Estimated by a model fitted to DFT

| Formula | Symmetry | Case | Theory | Remark | Result |
|---|---|---|---|---|---|
| o-HfO2 | Pca21 | Se on O's site next to Te on O's site | ML-estimated HSE06 | shallow levels aren't counted | thermodynamic +4/+2 level above the valence band 1.59 eV |
| molybdenite (MoS2) | P63/mmc | nearest-neighbour configuration of O at a site normally held by S and an interstitial Cr atom | estimated HSE06 | - | binding energy (positive if they attract) (Fermi level at mid-gap) 0.12 eV |
| ZB InP | - | nearest-neighbour configuration of Y on the In sublattice and a single F atom replacing P | estimated HSE06 | - | binding energy of the complex formed via F_P(+2) + Y_In(0) → F_P–Y_In(+2) 0.57 eV |
| bixbyite In2O3 | - | Mo_In-Sr_In complex | ML-predicted HSE06 | shallow levels aren't counted | thermodynamic charge transition level (+2/+1) from the valence band 2.01 eV |